formula	symmetry	case	theory	remark	result
AlInN2(100) (Pmc2_1) [wurtzite (11-20)] on top of Ca4As2O(001) (I4/mmm)	-	-	ML-r2SCAN+rVV10 with HSE06 band edges	-	Ev(film) - Ev(substrate) -1.24 eV
As2 Ga2 O7 Rb2	P-1, triclinic	-	ML-r²SCAN	-	electron effective mass m* 1.31 m_e
Ba1 F7 Na1 Zr1	Pnma, orthorhombic	-	ML-r²SCAN	-	electron effective mass m* 19.1 m_e
Zn(0001) on BaO-ended BaZrO3(001) (cubic perovskite structure)	-	-	ML-r2SCAN+rVV10	this method failed a lab check	work of separation 0.77 J/m2
a-Ga47Te38Sn9Sb6	-	-	ML-r2SCAN+rVV10	a learned potential made the glass	energy of formation from the elements -0.15 eV per atom
Er5CIn3	P63/mcm	(0001) surface	ML-r²SCAN	-	surface energy γ 1.14 J/m2
Al4 C2 S1 Se1	I-4, tetragonal	substitutional Cu impurity at the Al site	an ML model of the study of a defect (r2SCAN, against HSE06's band edges)	further charges may be stable	defect formation energy (DFE) with EF at the center of the band gap, under defect-favoring growth conditions 3.48 eV
Mn1 O4 Sb1	I-4, tetragonal	-	ML-r2SCAN+U	without LO-TO splitting	highest-frequency Γ mode without LO–TO splitting 777 1/cm
ZnCuSiPt3	Pnma	-	ML-r2SCAN, quasi-harmonic to first order	-	mean linear thermal expansion coefficient at 300 K from r2SCAN 11.6 ppm/°C
HfC (hafnium(IV) carbide)	P-6m2, hexagonal	-	ML-r²SCAN	-	orientation-averaged linear expansion coefficient α(300 K) 5.2 ppm/°C
C7H5BrO2	P2_1/c, monoclinic	-	ML-r2SCAN+rVV10	-	estimated bandgap energy 2.86 eV
Bi3 Ga1 Se6	P1, triclinic	-	ML-r2SCAN+rVV10	-	electron effective mass m* 0.36 m_e